Surrogate-model predictions

Calculations on Br$_{\mathrm{i}}$ migration in GaP (singly positive) with surrogate r²SCAN yield a migration barrier of 1.2 eV.

Calculations on a Ni–Ga defect pair (Ni$_{\mathrm{i}}$–Ga$_{\mathrm{Al}}$) in α-Al$_{2}$O$_{3}$ with ML-predicted HSE yield a pair binding energy (Ga$_{\mathrm{Al}}^{0}$ + Ni$_{\mathrm{i}}^{+}$ → (Ga$_{\mathrm{Al}}$–Ni$_{\mathrm{i}}$)$^{+}$, energy released on pairing) of 0.11 eV.

Calculations on F on N's site next to Sb on B's site in BN in F-43m with surrogate HSE yield a pair binding energy (E$_{F}$ at the VBM, energy released on pairing) of -2.35 eV.

With ML-HSE, we obtain for Ta on Zn's site next to interstitial Fe in ZnTe in F-43m (remark: shallow levels aren't counted) an acceptor ionization energy (0/−) of 1.86 eV.

Calculations on a Ca–As defect pair (Ca$_{\mathrm{Hf}}$–As$_{\mathrm{Hf}}$) in monoclinic HfO$_{2}$ in P2$_{1}$/c with ML-HSE yield a pair binding energy (As$_{\mathrm{Hf}}^{+}$ + Ca$_{\mathrm{Hf}}^{2-}$ → (As$_{\mathrm{Hf}}$–Ca$_{\mathrm{Hf}}$)$^{-}$, energy released on pairing) of 0.89 eV.

Calculations on Ti$_{\mathrm{i}}$ migration in 4H-SiC (net charge 0) with estimated r²SCAN yield a migration barrier of 2.66 eV.

Calculations on a La–Be defect pair (La$_{\mathrm{Zr}}$–Be$_{\mathrm{Hf}}$) in monoclinic ordered Hf$_{0.5}$Zr$_{0.5}$O$_{2}$ in Pc (an ordered alloy) with ML-estimated HSE yield a pair binding energy (neutral pair from neutral constituents, energy released on pairing) of 1.79 eV.

With ML-predicted HSE, we obtain for a Hf–Fe defect pair (Hf$_{\mathrm{B}}$–Fe$_{\mathrm{B}}$) in c-BAs (remark: shallow levels aren't counted) a (2+/0) CTL above the VBM of 0.35 eV.

With ML-HSE, we obtain for Te on O's site next to Zn on In's site in bixbyite In2O3 in Ia-3 a pair binding energy (Te$_{\mathrm{O}}^{0}$ + Zn$_{\mathrm{In}}^{-}$ → (Te$_{\mathrm{O}}$–Zn$_{\mathrm{In}}$)$^{-}$, energy released on pairing) of 0.81 eV.

With surrogate HSE, we obtain for a complex of interstitial vanadium and Ga at the Si position in hafnon (HfSiO$_{4}$) a pair binding energy (Ga$_{\mathrm{Si}}^{-}$ + vanadium$_{\mathrm{i}}^{2+}$ → (Ga$_{\mathrm{Si}}$–vanadium$_{\mathrm{i}}$)$^{+}$, energy released on pairing) of 1.29 eV.

With estimated HSE, we obtain for a Se–Mo defect pair (Se$_{\mathrm{N}}$–Mo$_{\mathrm{Ga}}$) in GaN (remark: shallow levels aren't counted) a (4+/3+) CTL above the VBM of 0.24 eV.

With ML-estimated HSE, we obtain for a N–Cd defect pair (N$_{\mathrm{O}}$–Cd$_{\mathrm{Si}}$) in tetragonal ZrSiO$_{4}$ in I4$_{1}$/amd (remark: shallow levels aren't counted) a (4+/3+) CTL above the VBM of 1.07 eV.

Calculations on interstitial N next to interstitial Ni in diamond-cubic Ge in Fd-3m with ML-HSE yield a pair binding energy (neutral pair from neutral constituents, energy released on pairing) of 0.65 eV.

Calculations on Ge on Sc's site next to Mg on Sc's site in cubic Sc2O3 in Ia-3 with surrogate HSE (remark: shallow levels aren't counted) yield a (0/2−) CTL above the VBM of 4.2 eV.

With ML-estimated HSE, we obtain for a P–B defect pair (P$_{\mathrm{In}}$–B$_{\mathrm{In}}$) in InP a pair binding energy (B$_{\mathrm{In}}^{0}$ + P$_{\mathrm{In}}^{2+}$ → (B$_{\mathrm{In}}$–P$_{\mathrm{In}}$)$^{2+}$, energy released on pairing) of 0.02 eV.

Calculations on a Ca–C defect pair (Ca$_{\mathrm{Si}}$–C$_{\mathrm{Si}}$) in α-quartz SiO$_{2}$ in P3$_{2}$21 with ML-HSE yield a pair binding energy (E$_{F}$ at the VBM, energy released on pairing) of 1.24 eV.

With ML-predicted HSE, we obtain for a P–Mo defect pair (P$_{\mathrm{O}}$–Mo$_{\mathrm{Ga}}$) in monoclinic Ga$_{2}$O$_{3}$ a pair binding energy (Fermi level at the host's own trapped hole's level, energy released on pairing) of -3.4 eV.

With ML-predicted HSE, we obtain for a Sr–C defect pair (Sr$_{\mathrm{Al}}$–C$_{\mathrm{Al}}$) in AlAs (remark: shallow levels aren't counted) an acceptor ionization energy (0/−) of 1.94 eV.

Calculations on a Co–Y defect pair (Co$_{\mathrm{i}}$–Y$_{\mathrm{Ga}}$) in GaAs with surrogate HSE yield a pair binding energy (Y$_{\mathrm{Ga}}^{0}$ + Co$_{\mathrm{i}}^{+}$ → (Y$_{\mathrm{Ga}}$–Co$_{\mathrm{i}}$)$^{+}$, energy released on pairing) of 0.15 eV.

Calculations on a Be–F defect pair (Be$_{\mathrm{i}}$–F$_{\mathrm{O}}$) in monoclinic InGaZnO$_{4}$ in P2/m (an ordered alloy) with ML-HSE (remark: shallow levels aren't counted) yield a (3+/+) CTL above the VBM of 2.88 eV.

Calculations on W$_{\mathrm{i}}$ migration in α-quartz GeO$_{2}$ (triply positive) with estimated r²SCAN yield a migration barrier of 1.4 eV.

Calculations on a vacancy–P defect pair (V$_{\mathrm{Be}}$–P$_{\mathrm{O}}$) in wurtzite BeO with ML-estimated HSE yield a pair binding energy (P$_{\mathrm{O}}^{+}$ + V$_{\mathrm{Be}}^{-}$ → (P$_{\mathrm{O}}$–V$_{\mathrm{Be}}$)$^{0}$, energy released on pairing) of 4.19 eV.

With surrogate r²SCAN, we obtain for Pt$_{\mathrm{i}}$ migration in fluorite-type CaF$_{2}$ (net charge 0) a migration barrier of 1.28 eV.

Calculations on Si on Sn's site next to Y on Sn's site in rutile SnO2 in P42/mnm with ML-estimated HSE yield a pair binding energy (Si$_{\mathrm{Sn}}^{+}$ + Y$_{\mathrm{Sn}}^{0}$ → (Si$_{\mathrm{Sn}}$–Y$_{\mathrm{Sn}}$)$^{+}$, energy released on pairing) of 0.95 eV.

With surrogate HSE, we obtain for Si migration by the interstitial mechanism in SnO in P4/nmm (tetragonal, charge +2) a migration barrier of 1.08 eV.

With ML-estimated HSE, we obtain for a Ni–Sc defect pair (Ni$_{\mathrm{i}}$–Sc$_{\mathrm{Ga}}$) in GaSb a pair binding energy (neutral pair from neutral constituents, energy released on pairing) of 0.13 eV.

Calculations on Cl on O's site next to P on Mg's site in MgO in Fm-3m with estimated HSE yield a pair binding energy (Cl$_{\mathrm{O}}^{+}$ + P$_{\mathrm{Mg}}^{2-}$ + 2 e⁻ → (Cl$_{\mathrm{O}}$–P$_{\mathrm{Mg}}$)$^{3-}$, energy released on pairing) of 2.44 eV.

With ML-r²SCAN, we obtain for C$_{\mathrm{i}}$ migration in rhombohedral YOF (doubly positive) a migration barrier of 1.24 eV.

Calculations on Re on Zr's site next to S on O's site in monoclinic ZrO2 in P21/c with ML-estimated HSE yield a pair binding energy (Fermi level at the host's own trapped hole's level, energy released on pairing) of -3.44 eV.

Calculations on a Be–Ba defect pair (Be$_{\mathrm{i}}$–Ba$_{\mathrm{Si}}$) in Si with surrogate HSE yield a pair binding energy (Ba$_{\mathrm{Si}}^{0}$ + Be$_{\mathrm{i}}^{0}$ → (Ba$_{\mathrm{Si}}$–Be$_{\mathrm{i}}$)$^{0}$, energy released on pairing) of 1.79 eV.

Calculations on a vacancy–Mn defect pair (V$_{\mathrm{Al}}$–Mn$_{\mathrm{Al}}$) in AlN with surrogate HSE yield a pair binding energy (Mn$_{\mathrm{Al}}^{0}$ + V$_{\mathrm{Al}}^{-}$ → (Mn$_{\mathrm{Al}}$–V$_{\mathrm{Al}}$)$^{-}$, energy released on pairing) of 0.83 eV.

Calculations on a N–Cu defect pair (N$_{\mathrm{O}}$–Cu$_{\mathrm{Si}}$) in sinoite (Si$_{2}$N$_{2}$O) with ML-predicted HSE yield a pair binding energy (E$_{F}$ at the VBM, energy released on pairing) of 2.51 eV.